Estimates, from a fitted model

Columns: ML-estimated fundamental gap [eV]; ML-estimated formation enthalpy [eV/atom]; ML-estimated bulk modulus B [GPa]; ML-estimated melting point [K]
Sr₀.₉Eu₀.₁Se is 3.04, -2.3, 47.9, 2040
RbNa2GaP2 is 1.61, -0.59, 29.5, 1010
In0.95Al0.05As is 0.52, -0.30, 60, 1159
DyVTeO₆ is 2.97, -2.5, 86, 1387
SrAl₄Se₇ is 3.46, -1.3, 35.6, 1395
TlAg₂AsS₄ is 1.74, -0.19, 40.1, 843
Hg₃SbTe₄I is 1.59, -0.19, 22.6, 751
Ti₀.₉₄V₀.₀₆O₂ is 3.08, -3.2, 204, 1987
Sn0.3Al0.7O2 is 5.41, -2.7, 221, 1995
ZrTe₂Ag₂O₆F₂ is 3.07, -1.8, 48.4, 979
NaZnPS4 is 3.39, -0.8, 25.9, 917
Zn0.73S0.55Ga0.45P0.27 is 2.15, -0.70, 62, 1308
Ni₀.₉₇Zn₀.₀₃O [Fm3̄m] is 3.87, -1.3, 191, 2136
K₀.₉₇Na₀.₀₃GeAuS₃ is 2.47, -0.65, 19.5, 866
Sn2SbS1.89Se0.11I3 is 1.60, -0.40, 19.9, 673
Eu2MnNi2S6O is 0.70, -1.4, 74, 1302
YCd3P3 is 1.08, -0.63, 64, 1312
Sr₂Pd₀.₀₆Mg₀.₉₄P₂ is 1.79, -1.2, 47.9, 1610
Li₂CdGeTe₄ is 1.11, -0.57, 30.0, 879
CsGaSi₂Te₆ is 1.36, -0.49, 17.4, 917
Ba₂Sn is 0.66, -0.68, 21.6, 1337
perovskite ErScO₃ is 5.86, -3.9, 177, 2399
Tl₂Se₃ [Cc] is 1.10, -0.24, 21.6, 622
Rb₃Rh₂Te₁₁ is 0.64, -0.54, 27.3, 970